Task: estimate the ML-HSE06 result for V_Ca in Ca₄LaAsSe₄ (space group I4/m) (remark: further charges may be stable).
Answer: (1-/0) thermodynamic transition level above the valence band edge 0.3 eV

Task: estimate the ML-HSE06 result for Si_N in Cu(C₄H₄N₂)(SCN) (space group P2₁) (remark: further charges may be stable).
Answer: (1-/0) thermodynamic transition level above the valence band edge 0.8 eV

Task: estimate the ML-HSE06 result for Mg_La in lanthanum nitride (LaN) (space group Cmce) (remark: further charges may be stable).
Answer: (1-/0) thermodynamic transition level above the valence band edge 0.0 eV

Task: estimate the ML-r2SCAN+rVV10 with HSE06 band edges result for Li on Cd's site in Ag2CdSiTe2Se2 (space group C2) (remark: further charges may be stable).
Answer: (1-/0) thermodynamic transition level above the valence band edge 0.1 eV

Task: estimate the ML-r2SCAN+rVV10 with HSE06 band edges result for Mg_Al in LiHg₂AlSe₄ (space group I4̄) (remark: further charges may be stable).
Answer: (1-/0) thermodynamic transition level above the valence band edge 0.2 eV

Task: estimate the ML-r2SCAN with HSE06 band edges result for As_O in AlSiO₃ (space group P3̄1m) (remark: further charges may be stable).
Answer: (1-/0) thermodynamic transition level above the valence band edge 3.4 eV

Q: What does ML-HSE06 give for Mg_Al in Al₂BiSb (space group I4̄2d) (remark: further charges may be stable)?
A: The (1-/0) thermodynamic transition level above the valence band edge is 0.0 eV.

Q: What does ML-r2SCAN+rVV10 with HSE06 band edges give for N_Se in ordered Li₂Se₀.₅S₀.₅ (space group Fm3̄m) (remark: further charges may be stable)?
A: The (1-/0) thermodynamic transition level above the valence band edge is 1.5 eV.

Q: What does ML-HSE06 give for O_N in silver ferricyanide (Ag₃Fe(CN)₆) (space group P3̄1m) (remark: further charges may be stable)?
A: The (1-/0) thermodynamic transition level above the valence band edge is 2.5 eV.

Q: What does ML-r2SCAN with HSE06 band edges give for Cr on W's site in Lu2WO6 (space group P212121) (remark: further charges may be stable)?
A: The (1-/0) thermodynamic transition level above the valence band edge is 2.1 eV.

Q: What does ML-r2SCAN with HSE06 band edges give for C_O in GdScAl₂O₆ (space group Pmc2₁) (remark: further charges may be stable)?
A: The (1-/0) thermodynamic transition level above the valence band edge is 3.0 eV.

Task: estimate the ML-HSE06 result for Sb_Si in Ag₂MgSiS₄ (space group I4̄) (remark: further charges may be stable).
Answer: (1-/0) thermodynamic transition level above the valence band edge 2.0 eV

Q: What does ML-r2SCAN with HSE06 band edges give for Hf_Al in BaAl₂As₂O₇ (space group R32) (remark: further charges may be stable)?
A: The (1-/0) thermodynamic transition level above the valence band edge is 4.2 eV.

Q: What does ML-DD-RSH-CAM give for V_P in Mg₄SiSnP₈ (space group P2₁) (remark: further charges may be stable)?
A: The (1-/0) thermodynamic transition level above the valence band edge is 1.5 eV.

Task: estimate the ML-HSE06 result for Mo_Nb in sodium orthoniobate (Na₃NbO₄) (space group I4̄3m) (remark: further charges may be stable).
Answer: (1-/0) thermodynamic transition level above the valence band edge 4.8 eV

Q: What does ML-r2SCAN with HSE06 band edges give for Cl_S in Al₅As₃S₃ (space group Pmm2) (remark: further charges may be stable)?
A: The (1-/0) thermodynamic transition level above the valence band edge is 2.1 eV.